Neural-network predictions for possibly hypothetical materials

ML-r2SCAN+rVV10 run on SiO2(101) [P41212]/Ca3Ti2O7(100) stack (remark: this method failed a lab check) finished: work of separation = 1.91 J/m²
ML-r2SCAN+rVV10 run on Co2FeAl(110)/Ru(0001) stack (remark: this method failed a lab check) finished: work of separation = 5.25 J/m²